Estimates, from a fitted model

For each compound: ML-estimated elastic stiffness constant C44 [GPa]; ML-estimated formation enthalpy [eV/atom]; ML-estimated Debye temperature Θ_D [K]; ML-estimated melting point [K]
Ca2.99Mg0.01Fe1.9Al0.1Si3O12 [No. 230]: 82 -3.00 726 1800
intermetallic Fe0.13Ni0.87: 127 -0.08 459 1600
rhenium oxide Re2O: 134 -0.51 408 2400
Sn9Br5F13: 10.1 -1.92 150 530
intermetallic YNb2: 18.7 0.00 201 1800
YNi1.425B4.275: 121 -0.58 742 2000
Bi0.98Au0.02TeF: 8.0 -1.14 146 870
Rb3La3GeTeS6: 19.0 -1.80 214 1400